Estimates, from a fitted model

For each compound: ML-estimated forbidden gap [electron volts]; ML-estimated low-frequency dielectric constant; ML-estimated H_V [GPa]; ML-estimated enthalpy of formation from the elements [eV/atom]; ML-estimated Debye temperature [K]
Ca0.33Ni0.67O is 2.72 10.9 6.9 -1.90 516
CeTlPS4 is 2.42 13.5 1.80 -1.22 208
Cu7TaS6 is 1.81 9.4 2.30 -0.50 260
Sn2SbS0.5Se1.5Cl3 is 1.87 29.5 0.85 -0.73 173
K0.2Cs2.8ScCl6 is 5.48 6.8 0.90 -2.42 170
ZnGdRbSe3 is 2.85 11.8 1.64 -1.60 186
VOI is 1.71 9.2 4.22 -1.72 215
EuZnSnS4 is 2.24 10.7 2.33 -1.24 241
Cu0.84Al1.16Se1.9 is 2.62 8.8 2.79 -0.83 270
Ni0.85P0.15C2N2 is 2.78 4.83 3.24 0.30 321
ordered LaCl0.75I0.25O is 5.21 13.9 2.87 -3.44 271
Ho2HfO5 is 5.32 13.0 8.7 -3.90 398
Pb3As0.3P0.7Se4I is 1.49 38.8 0.93 -0.40 138
CuLaN2 is 0.89 26.5 6.5 -0.79 393
Cs1.25K0.75CrO4 is 2.93 7.7 1.71 -2.12 224
CuNbSe4Tl2 is 1.64 16.3 1.34 -0.57 143
LuCsTe2 is 2.48 11.1 1.31 -1.54 159
H4I5OF is 1.90 7.0 0.84 -0.50 129
Sc0.6Lu0.4FeO3 is 1.81 23.9 9.6 -2.81 526
KAl0.04In0.96Te2 is 1.77 11.5 0.93 -0.81 151
Rb0.99Cs0.01CuZrS3 is 1.45 38.0 2.31 -1.46 253
LaZn2.96Mg0.04As3 is 0.31 24.5 3.47 -0.67 289
Zn0.99Ga0.01Sb0.01Se0.99 is 2.57 9.2 1.50 -0.84 276
Sr4Ga6O13 is 4.65 9.9 6.1 -2.65 381